crystal; space group; case; functional; remark; result
BiAl2Se4; P4/nnc; Bi vacancy (Vac_Bi) diffusion, ion charge: 1, path: the easiest; ML-r2SCAN on a learned potential's paths; -; barrier height for migration 1.30 eV
SrCd2Sb2; P-3m1; -; ML-HSE06; -; high-frequency relative permittivity 12.2
Pd12GeBi3; P4/mmm; -; ML-r2SCAN; -; ωp 3.41 eV
Rb6IrAu5Sb4; P2/m; -; ML-r2SCAN; -; electronic part of the relative permittivity at the r²SCAN level 7.88
CaSn0.25Ti0.75O3/NaNbO3 on LaScO3(001); -; -; an ML model of a dielectric-dependent hybrid + SOC; this method failed a lab check; valence-band offset (CaSn0.25Ti0.75O3 minus NaNbO3) -0.27 eV
Fr2K2BeSeBr10; Pnma; -; ML-r2SCAN+rVV10; -; formation energy per atom -1.30 eV atom⁻¹
CoCuSeF; P4/nmm; Vac_Se; ML-DD-RSH-CAM; further charges may be stable; (0/−) level relative to the valence band maximum 1.67 eV
Nb2NS2 (2L); -; -; ML-r2SCAN+rVV10; this method failed a lab check; interfacial work of separation 0.369 J m-2
Sc5Si3 on top of c-BN(001); -; -; ML-r2SCAN with HSE06 band edges; this method failed a lab check; Schottky barrier to the conduction band 3.20 eV
IrTi3S6; P-31c; -; ML-r2SCAN; -; rigidity modulus 63 GPa
Sr2CuGe2O7; C222; temperature: 300 K; ML-r2SCAN; -; isotopically pure lattice thermal conductivity 1.34 W/mK
crystalline MoZrN2–a-ZrO2 interface, interfacial oxygen 2 nm⁻²; -; -; ML-r2SCAN; a learned potential made the glass; unrelaxed work of adhesion 4.41 J m-2